Surrogate-model predictions

ML-estimated HSE06 run on zinc-blende GaP, As-on-Ga substitution as a nearest neighbour of the Be_Ga substitutional defect finished: binding energy of the complex formed via As_Ga(+2) + Be_Ga(-1) → As_Ga–Be_Ga(+1) = 0.68 eV
ML-predicted HSE06 run on rutile GeO2, Mn_i interstitial beside interstitial Mn finished: Fermi-level-dependent binding energy at the valence band's top = -3.36 eV